Rough figures, taken from calculations and perturbed at random.

With exchange and correlation described by approximate HSE06, the (0 0 1) in-plane migration barrier for B migration by the interstitial mechanism in SnO (P4/nmm, tetragonal, charge +1) (remark: r2SCAN's barrier changed by +0.57 eV from the smaller supercell to the larger, so it may not be converged in the cell's size) is about 1.47 eV.
Q: What is the approximate HSE06 association energy (Fermi level at the valence band maximum, positive = bound) for the oxygen-hydrogen pair (O_S–H_i) in 2H-MoS2 (P63/mmc)? A: about 1.4 eV.
Going by approximate r²SCAN+rVV10 with HSE06 band edges, the valence band offset of the bottom layer with respect to the top layer for an InSe/CdPSe3 heterobilayer (remark: this method failed a lab check: barrier for holes) should be about -0.2 eV.
In the approximate r²SCAN+rVV10 with HSE06 band edges description of SnS2 on GaS (remark: this method failed a lab check: barrier for holes), the valence band offset of the bottom layer with respect to the top layer is about 0.63 eV.
Here the segregation energy at the most favourable site for Y-doped hcp-Co at 650 K is given by approximate r2SCAN as about -1.34 eV.
Turning to the β-Ga1.25Al0.75O3/β-Al1.25In0.25Ga0.5O3 heterojunction on a (010) β-Al0.75Ga1.25O3 substrate, the approximate dielectric-dependent hybrid+SOC conduction band offset of the second layer with respect to the first layer amounts to -0.08 eV.
The approximate r²SCAN+rVV10 ideal work of separation (W_sep) for L10 NbIr (101)/hexagonal Hf3Al3C5 (0001) is about 4.01 J m⁻².
For monolayer TiS3 on Bi(0001), approximate r²SCAN+rVV10 gives the unrelaxed work of separation W_sep as 0.47 J m⁻².
The approximate HSE06 metastable double acceptor level (-1/-2) above Ev for a vacancy of In next to interstitial F in bixbyite In2O3 (Ia-3) (remark: v_In–F_i(-2) can rearrange into a lower defect; the host may rearrange around v_In–F_i(-2); v_In–F_i can rearrange into a lower defect) is 1.22 eV.
For the migration energy along [0 0 1] of interstitial gold diffusion in α-quartz SiO2 (q = +1), approximate r2SCAN yields 0.45 eV.
Approximate HSE06 predicts the E_seg (relative to bulk In0.5Ga0.5P) for S in place of As or P at the interface of In0.5Ga0.5P on GaAs(001) (1.56×10¹⁴ per cm²) to be about -0.04 eV.
For the Ec − EF at the interface for the SiGe (001)/TiCu interface (remark: this method failed its lab check), the approximate r²SCAN with HSE06 band edges value is about 0.62 eV.
The approximate HSE06 functional places the association energy (Fermi level in the middle of the gap, positive = bound) for the sulfur-hydrogen pair (S_O–H_i) in wurtzite ZnO (P63mc) at about 0.74 eV.
If approximate HSE06 is used for Al in place of Ge or Si at the interface of Ge on Si(110) (1.59×10¹⁴ per cm²), the resulting E_seg (from bulk Ge) is about 0.1 eV.
Within the approximate HSE06 approximation, the association energy (Fermi level in the middle of the gap, positive = bound) for the vacancy-oxygen pair (V_Ge–O_i) in alpha-Ge takes the value 1.36 eV.
Next is the S-on-Ge substitution with 4 Ti and 1 Ge neighbours in the film of the a-Ti0.50Ge0.50-on-Ge contact (site 7, sample 2), where approximate r²SCAN (VASP, relaxed, k points: 4) puts the electron barrier height shift at 0.06 eV.
Approximate r²SCAN+rVV10 with HSE06 band edges puts the conduction band offset of the top layer with respect to the bottom layer for a MoTeS/ZrSSe heterobilayer at 0.73 eV.
Approximate HSE06 predicts the association energy (V_Hf (q = 0) + H_i (q = +1) -> (V_Hf-H_i) (q = +1), positive = bound) for the vacancy-hydrogen pair (V_Hf–H_i) in monoclinic HfO2 (remark: the host may rearrange around v_Hf–H_i(+1); the host may rearrange around v_Hf(0)) to be about 0.88 eV.
